Pb2Cu3O2(NO3)2(SO3)2 in Cmc21 by ML-r2SCAN+rVV10 -> vibrational Helmholtz energy A_vib at 600 K -40 meV atom⁻¹
Al₄CaNb₂O₁₂ in I4/m, no. 87 by ML-DFT-r2SCAN -> vibrational Helmholtz energy A_vib at 600 K -7 meV atom⁻¹
Ge₂P₂Sr in P6₃/mmc, no. 194 by ML-DFT-r2SCAN -> vibrational Helmholtz energy A_vib at 600 K -147 meV atom⁻¹
NbSiZr in Pnma, no. 62 by ML-DFT-r2SCAN -> vibrational Helmholtz energy A_vib at 600 K -106 meV atom⁻¹
Cs₂IrO₇Sm₂ in R3̄c, no. 167 by ML-DFT-r2SCAN -> vibrational Helmholtz energy A_vib at 600 K -103 meV atom⁻¹
CdCO3 in R-3c by ML-r2SCAN+U -> vibrational Helmholtz energy A_vib at 600 K -11 meV atom⁻¹
CrRb₂S₄ in Pnma, no. 62 by ML-r2SCAN+rVV10 -> vibrational Helmholtz energy A_vib at 600 K -175 meV atom⁻¹
ScGa2RhO6 in C2/c by ML-r2SCAN+U -> vibrational Helmholtz energy A_vib at 600 K -27 meV atom⁻¹
Cd₄MgTe₅ in R3m, no. 160 by ML-DFT-r2SCAN -> vibrational Helmholtz energy A_vib at 600 K -238 meV atom⁻¹
F₅N₂Sn in Immm, no. 71 by ML-r2SCAN+rVV10 -> vibrational Helmholtz energy A_vib at 600 K -118 meV atom⁻¹
InNaSb₄ in C2/c, no. 15 by ML-r2SCAN+rVV10 -> vibrational Helmholtz energy A_vib at 600 K -238 meV atom⁻¹
CdCo₆MgO₁₂ in C2, no. 5 by ML-r2SCAN+U -> vibrational Helmholtz energy A_vib at 600 K -4 meV atom⁻¹
Ag4(SeO4)Te in P213 by ML-DFT-r2SCAN -> vibrational Helmholtz energy A_vib at 600 K -158 meV atom⁻¹
AgAsCa in P6̄2m, no. 189 by ML-DFT-r2SCAN -> vibrational Helmholtz energy A_vib at 600 K -191 meV atom⁻¹
CdFO₂Sb in P2₁/c, no. 14 by ML-r2SCAN+rVV10 -> vibrational Helmholtz energy A_vib at 600 K -104 meV atom⁻¹
RbGdSe2 in R-3m by ML-r2SCAN+rVV10 -> vibrational Helmholtz energy A_vib at 600 K -216 meV atom⁻¹
Ac2GeBr2 in R-3m by ML-r2SCAN+rVV10 -> vibrational Helmholtz energy A_vib at 600 K -236 meV atom⁻¹
NiC2 in P4/mmm by ML-DFT-r2SCAN -> vibrational Helmholtz energy A_vib at 600 K 7 meV atom⁻¹
Tl2MnSb2S6 in P-3 by ML-r2SCAN+rVV10 -> vibrational Helmholtz energy A_vib at 600 K -200 meV atom⁻¹
FeH₆NaRb₂ in P3̄m1, no. 164 by ML-DFT-r2SCAN -> vibrational Helmholtz energy A_vib at 600 K 10 meV atom⁻¹
F₆GeMg in R3̄, no. 148 by ML-DFT-r2SCAN -> vibrational Helmholtz energy A_vib at 600 K -52 meV atom⁻¹
K2PbSnCl6 in R3 by ML-r2SCAN+rVV10 -> vibrational Helmholtz energy A_vib at 600 K -234 meV atom⁻¹
MnO₆PdSi in P3̄1c, no. 163 by ML-r2SCAN+U -> vibrational Helmholtz energy A_vib at 600 K 11 meV atom⁻¹
GeO₂₄Si₅Zn₁₂ in P1, no. 1 by ML-DFT-r2SCAN -> vibrational Helmholtz energy A_vib at 600 K -33 meV atom⁻¹
SSe₃Sn₃ in P2₁/m, no. 11 by ML-r2SCAN+rVV10 -> vibrational Helmholtz energy A_vib at 600 K -214 meV atom⁻¹
Ca₃F₃P in Pm3̄m, no. 221 by ML-r2SCAN+rVV10 -> vibrational Helmholtz energy A_vib at 600 K -106 meV atom⁻¹
AgAlCu₂Te₄ in I4/mcm, no. 140 by ML-r2SCAN+rVV10 -> vibrational Helmholtz energy A_vib at 600 K -214 meV atom⁻¹
SrIrAl2 in Cmcm by ML-DFT-r2SCAN -> vibrational Helmholtz energy A_vib at 600 K -150 meV atom⁻¹
BaBi₂O₄ in C2/m, no. 12 by ML-r2SCAN+rVV10 -> vibrational Helmholtz energy A_vib at 600 K -125 meV atom⁻¹
CaAgAsO4 in Pnma by ML-DFT-r2SCAN -> vibrational Helmholtz energy A_vib at 600 K -77 meV atom⁻¹
La₂O₆PtZn in P1̄, no. 2 by ML-DFT-r2SCAN -> vibrational Helmholtz energy A_vib at 600 K -78 meV atom⁻¹
Cr2CoMoRu2S8 in Pmm2 by ML-DFT-r2SCAN -> vibrational Helmholtz energy A_vib at 600 K -83 meV atom⁻¹